{"formula": "BaLaAsS5", "sg": "P-1", "case": "neutral S vacancy, S-rich", "xc": "ML-HSE06+D3", "formation enthalpy [eV]": 0.56}